Values estimated by a neural network for possibly hypothetical materials (not first-principles results).

ML-r2SCAN+U run on AgMnP2O7 (space group P21/c), P and Mn on each other's sites, charge: 0 finished: formation energy of a close antisite pair = 2.69 eV